Estimates, from a fitted model

Table. ML-estimated optical dielectric constant.
Pr2MnCuO6 is 6.4
NiO0.9Se0.1 is 5.8
As2F6 is 2.27
Cs3PH6O7 is 2.35
Cs0.8K0.2YSi2O6 is 2.70
LaScF6 (lanthanum scandium fluoride) is 2.33
Al12SiSe20 is 5.4
Al0.6144Si0.0256In0.13Ga0.23N is 4.57